Estimates for ideal, clean interfaces

crystal & functional & remark & interfacial work of separation [J/m2] \\
\hline
P4/mmm TiAl(001) on Cmcm VB(010) & surrogate r2SCAN+rVV10 & - & 5.5 \\
orthorhombic P$_2$O$_5$(100) deposited on trigonal CdAs$_2$O$_6$(10$\bar{1}$0) & surrogate r2SCAN+rVV10 & - & 0.3 \\
Li$_3$PO$_4$(110) (lithiophosphate type) covered by Pt(111) & surrogate r2SCAN+rVV10 & this method failed a lab check: a work of adhesion's change between two substrates & 0.7 \\
I-42d AgInS2(101) on I222 Ag2BaSnS4(100) & surrogate r2SCAN+rVV10 & - & 0.6 \\
Im-3m Cr(100) on Pnma Ba3GeO(010) & surrogate r2SCAN+rVV10 & this method failed a lab check: work of separation & 0.8 \\
PbFCl-type LaSF(001) deposited on 4H-CdBr$_2$(0001) [4H polytype] & surrogate r2SCAN+rVV10 & - & 0.2 \\
WC-type ZrTe(11$\bar{2}$0) deposited on cubic LaSn$_3$(100) & surrogate r2SCAN+rVV10 & - & 1.2 \\
Fm-3m Co2FeAl(100) on P4/mmm FePt(101) & surrogate r2SCAN+rVV10 & - & 4.1 \\
MgCu2-type YNi$_2$(110) deposited on face-centered cubic Au(110) & surrogate r2SCAN+rVV10 & - & 3.5 \\
ZnWO$_4$(010) (wolframite type) covered by Al(111) & surrogate r2SCAN+rVV10 & this method failed a lab check: a work of adhesion's change between two substrates & 0.9 \\
YTaO$_4$(010) (M′-fergusonite type) covered by Ce(111) & surrogate r2SCAN+rVV10 & this method failed a lab check: a work of adhesion's change between two substrates & 1.3 \\
body-centered cubic Na(110) deposited on rhombohedral KPrS$_2$(10$\bar{1}$4) & surrogate r2SCAN+rVV10 & this method failed a lab check: work of separation & 0.3 \\